formula; space group; case; theory; remark; result
Cu with Re in solid solution (500 K); -; -; ML-r2SCAN meta-GGA; -; ΔG_seg at grain boundaries -0.26 eV
Mg5O2(AsO4)2; P-1; -; ML-r2SCAN+U+rVV10; -; E_f -2.45 eV/atom
BiZn2VO6; P-1; -; ML-HSE06 hybrid DFT; -; clamped-ion dielectric permittivity ε(∞) 4.21
monoclinic Li2CeMgS4; No. 10; -; ML-r2SCAN meta-GGA; -; conduction-band effective mass 31 mₑ
rhombohedral Zn7Ag2SbI10; No. 148; -; ML-r2SCAN meta-GGA; -; shear elastic modulus 6.8 GPa
Zr4Mn3Ga3Al2; P-6m2; -; ML-r2SCAN meta-GGA; -; shear elastic modulus 77 GPa
cubic Tl3VSe4; No. 217; -; ML-r2SCAN meta-GGA; -; E_f -0.65 eV/atom
orthorhombic SiSrSn; No. 62; (001) slab; ML-r2SCAN meta-GGA; -; ΔE_H* (r2SCAN) -0.07 eV
In0.5625Al0.4375As0.875Sb0.125/In0.3125Al0.25Ga0.4375As on In0.75Al0.25P(001); -; -; ML-HSE06 + spin-orbit coupling; this method failed a lab check; valence band offset (In0.5625Al0.4375As0.875Sb0.125 relative to In0.3125Al0.25Ga0.4375As) 0.20 eV
hexagonal Zr3Al2AgIn3; No. 189; (30-32) slab; ML-r2SCAN meta-GGA; -; work function Φ 4.19 eV
NaLaGaTaO6; P-1; -; ML-DFT-LDA; -; ε(0) 28.8
Mg2Ga2Sn; Cmcm; -; ML-r2SCAN meta-GGA; -; estimated E_g 0.00 eV
rhombohedral AlF3 (01-12)/orthorhombic Ag2BaSnSe4 (001); -; -; ML-r2SCAN+rVV10 with HSE06 band edges; -; valence band offset (AlF3 relative to Ag2BaSnSe4) -7.04 eV
monoclinic Al2C2N3H3Cl5; No. 15; -; ML-r2SCAN meta-GGA; -; shear elastic modulus 5.9 GPa
triclinic YZn2Ga3; No. 2; -; ML-r2SCAN meta-GGA; -; estimated E_g 0.00 eV
tetragonal Au4Zn3Ga; No. 123; -; ML-r2SCAN meta-GGA; -; bulk modulus B 124 GPa